ML-HSE gives Br substituting for O in cubic zinc aluminate (ZnAl$_{2}$O$_{4}$) [Fd-3m] (remark: further charges may be stable) an E(0/-) - E$_{VBM}$ of 5.85 eV.

ML-r2SCAN+rVV10 with HSE06 band edges gives Se vacancy in NaGa3Se5 [P21/c] (remark: further charges may be stable) an E(0/-) - E$_{VBM}$ of 2.04 eV.

ML-HSE gives the O self-interstitial in tetragonal Ag$_{2}$Te$_{2}$O$_{7}$ [P4$_{1}$] (remark: further charges may be stable) an E(0/-) - E$_{VBM}$ of 1.05 eV.

ML-r2SCAN+rVV10 with HSE06 band edges predicts that Br substituting for O in tetragonal NaCsO [I4/mmm] (remark: further charges may be stable) has an E(0/-) - E$_{VBM}$ of 3.40 eV.

ML-HSE gives the Mg vacancy in tetragonal ordered MgTe$_{0.5}$S$_{0.5}$ [I-42d] (remark: further charges may be stable) an E(0/-) - E$_{VBM}$ of 1.35 eV.

ML-r2SCAN with HSE06 band edges predicts that N substituting for P in orthorhombic BaP$_{10}$ [Cmc2$_{1}$] (remark: further charges may be stable) has an E(0/-) - E$_{VBM}$ of 1.86 eV.

ML-HSE predicts that Cl substituting for O in orthorhombic magnesium tellurite molybdate (MgMoTeO$_{6}$) [P2$_{1}$2$_{1}$2] (remark: further charges may be stable) has an E(0/-) - E$_{VBM}$ of 3.61 eV.

ML-r2SCAN with HSE06 band edges predicts that Mg substituting for Ga in tetragonal GaZn$_{2}$AgO$_{4}$ [I-42m] (remark: further charges may be stable) has an E(0/-) - E$_{VBM}$ of 0.97 eV.

ML-r2SCAN+rVV10 with HSE06 band edges predicts that Sn substituting for Sb in monoclinic ScSbSe$_{3}$ [P2$_{1}$/m] (remark: further charges may be stable) has an E(0/-) - E$_{VBM}$ of 0.07 eV.

ML-HSE gives La on V's site in LaVON2 [P1] (remark: further charges may be stable) an E(0/-) - E$_{VBM}$ of 0.57 eV.

ML-HSE gives the Mg vacancy in trigonal Bi$_{4}$Mg$_{5}$Ba [P-3m1] (remark: further charges may be stable) an E(0/-) - E$_{VBM}$ of 0.00 eV.

ML-DD-RSH-CAM predicts that Te substituting for I in monoclinic Pd$_{2}$CaI$_{4}$ [P2$_{1}$/m] (remark: further charges may be stable) has an E(0/-) - E$_{VBM}$ of 1.24 eV.